Surrogate-model predictions

crystal, symmetry, system, method, remark, result
wurtzite GaN, -, interstitial Li in the first coordination shell of an interstitial Be atom, estimated HSE06, shallow levels aren't counted, CBM-referenced depth of ε(+3/+1) 0.32 eV
silicon, -, Zn_Si-Zr_Si pair, ML-estimated HSE06, shallow levels aren't counted, energy of the 0/-1 transition below the conduction band bottom 0.58 eV
bulk 2H-MoS2, -, K_Mo substitutional defect as a nearest neighbour of C occupying one S site, estimated HSE06, shallow levels aren't counted, charge transition level (-1/-2) below the conduction band minimum 0.36 eV
zinc-blende GaAs, -, Br on As's site next to Si on As's site, estimated HSE06, shallow levels aren't counted, charge transition level (+1/-1) below the conduction band minimum 0.09 eV
polar orthorhombic HfO2, -, nearest-neighbour pair of C on the Hf sublattice and interstitial F, ML-HSE06, shallow levels aren't counted, -5/-6 level below the conduction band minimum 0.04 eV
cubic InP, F-43m, F on P's site next to Mo on In's site, ML-estimated HSE06, shallow levels aren't counted, transition level below conduction band (+1/0) 0.18 eV
β-Ga2O3, -, N_O substitution paired with interstitial Ni, surrogate HSE06, shallow levels aren't counted, charge transition level (+2/+1) below the conduction band minimum 2.82 eV
alpha-quartz SiO2, P3221, F on O's site next to interstitial N, surrogate HSE06, shallow levels aren't counted, transition level below conduction band (+1/0) 6.44 eV
α-Al2O3, R-3c, Cd on Al's site next to Y on Al's site, estimated HSE06, shallow levels aren't counted, ε(+2/+1) measured down from the conduction band edge 8 eV
wurtzite AlN, -, nearest-neighbour configuration of substitutional Te on the N site and Hf occupying one Al site, ML-predicted HSE06, shallow levels aren't counted, transition level below conduction band (0/-1) 0.22 eV
diamond-cubic Ge, -, Al_Ge-Br_Ge pair, surrogate HSE06, shallow levels aren't counted, +1/0 transition level relative to the CBM (downward) 0.29 eV
hexagonal La2O3, -, H_i defect adjacent to an extra Co atom between lattice sites, surrogate HSE06, shallow levels aren't counted, +4/+3 transition level relative to the CBM (downward) 4 eV
ZrSiO4, I41/amd, Cl at an O site next to a missing Si atom, estimated HSE06, shallow levels aren't counted, ε(-1/-3) measured down from the conduction band edge 3.61 eV
sinoite (Si2N2O), -, As on O's site next to interstitial Cl, ML-predicted HSE06, shallow levels aren't counted, distance of the +2/+1 level below the conduction band 6.11 eV
cubic Y2O3, -, W-on-Y substitution next to substitutional Mg on the Y site, surrogate HSE06, shallow levels aren't counted, transition level below conduction band (+1/0) 2.37 eV
cuprite Cu2O, -, N on O's site next to a vacancy of O, ML-estimated HSE06, shallow levels aren't counted, ε(+1/0) measured down from the conduction band edge 1.83 eV